Predictions of a model fitted to DFT for real and hypothetical materials:

Q: What does ML-r2SCAN+rVV10 give for Pb₄SiS₅(1 1 1̄) (P1)?
A: The ionization energy is 4.77 eV.

Task: estimate the ML-r²SCAN result for the (010) surface of RbInS2 (Pna21).
Answer: ionization energy 5.06 eV

Task: estimate the ML-r2SCAN+rVV10 result for the (1-10) surface of Ba4CoGe2Te3 (P-1).
Answer: ionization energy 3.17 eV

Q: What does ML-r²SCAN give for AcLaPr₇Nb₉O₃₆(0 0 1) (I4₁/a) (remark: 4f levels left out)?
A: The ionization energy is 6.75 eV.

Task: estimate the ML-r2SCAN+rVV10 result for Ru₂RhPb₂Se₄F₇(0 1 1) (P2₁/c).
Answer: ionization energy 5.20 eV

Q: What does ML-r2SCAN+rVV10 give for BiSb₂₄As₇S₄₈(0 1 0) (Cm)?
A: The ionization energy is 5.72 eV.

Task: estimate the ML-r²SCAN result for the (321) surface of Mg6As3P (Ia-3).
Answer: ionization energy 4.62 eV

Q: What does ML-r²SCAN give for NaLiNH(1 0 1) (Pnma)?
A: The ionization energy is 2.67 eV.

Task: estimate the ML-r2SCAN+rVV10 result for K₂In₂GeSe₆(0 1 0) (Cc).
Answer: ionization energy 5.19 eV

Task: estimate the ML-r2SCAN+rVV10 result for BeInAsTe(2 3 0) (Pmn2₁).
Answer: ionization energy 5.31 eV

Task: estimate the ML-r²SCAN result for the (001) surface of CuHgBe2AlTe5 (C222).
Answer: ionization energy 4.98 eV

Q: What does ML-r2SCAN+rVV10 give for CaTeO₃(1 0 0) (P4₂/m)?
A: The ionization energy is 6.11 eV.

Q: What does ML-r²SCAN give for Ba₃Si₂B₆O₁₆(0 1 1) (P1̄)?
A: The ionization energy is 6.34 eV.

Q: What does ML-r2SCAN+rVV10 give for CdInAlSe₄(1 0 0) (I4̄)?
A: The ionization energy is 6.20 eV.

Q: What does ML-r²SCAN give for the (112) surface of Ba2CsUO6 (I4/m)?
A: The ionization energy is 4.94 eV.

Task: estimate the ML-r²SCAN result for the (130) surface of SrAu2SnS4 (C2221).
Answer: ionization energy 5.78 eV

Task: estimate the ML-r²SCAN result for ZnBe₂V₂O₈(1 0 1) (C2).
Answer: ionization energy 7.82 eV

Q: What does ML-r²SCAN give for Na₂Rh₂GeSe₆(0 1 0) (C2/m)?
A: The ionization energy is 4.87 eV.

Q: What does ML-r²SCAN give for CdTe₂(0 0 1) (P4₁2₁2)?
A: The ionization energy is 5.19 eV.

Task: estimate the ML-r²SCAN result for CuNi₂O₄(1 1 0) (Imma).
Answer: ionization energy 5.52 eV

Task: estimate the ML-r²SCAN result for AuNO₄(1 1 1̄) (C2/c).
Answer: ionization energy 7.71 eV

Task: estimate the ML-r2SCAN+rVV10 result for Sc₂SiSe₅(1 1 0) (C2/m).
Answer: ionization energy 6.08 eV

Task: estimate the ML-r²SCAN result for the (3-2-12) surface of Ca6NiSn(BO3)6 (R-3).
Answer: ionization energy 5.39 eV

Q: What does ML-r2SCAN+rVV10 give for TaFe₆MoRuS₁₅(1 1 2̄) (C2)?
A: The ionization energy is 5.59 eV.